Machine-learning estimates, not calculations

Al1 N1, (P_N + N_i) complex by estimated HSE06 (remark: shallow levels aren't counted) -> transition level ε(3+/2+) measured from the VBM 1.26 eV
O1 Zn1, (Mn_Zn + Sc_Zn) complex by ML-HSE06 (remark: shallow levels aren't counted) -> transition level ε(2+/+) measured down from the CBM 2.04 eV
β-Ga2O3 [C2/m], Cl on O's site next to Sr on Ga's site by surrogate HSE06 -> association energy for neutral defects (> 0 is attractive) 3.83 eV
4H-SiC, (Be_C + P_Si) complex by estimated HSE06 -> association energy for (Be_C-P_Si)⁻ from Be_C²⁻ + P_Si⁺ (> 0 is attractive) 1.96 eV